Machine-learning estimates, not calculations

- monoclinic HfO2 (P21/c), As on Hf's site next to a vacancy of Hf: estimated hybrid DFT (HSE06) complex binding energy for neutral pair from neutral constituents (energy released on pairing) 2.46 eV
- c-silicon, substitutional In impurity complexed with a substitutional Zn impurity (In_Si–Zn_Si): surrogate hybrid DFT (HSE06) complex binding energy for EF at the VBM (energy released on pairing) 1.47 eV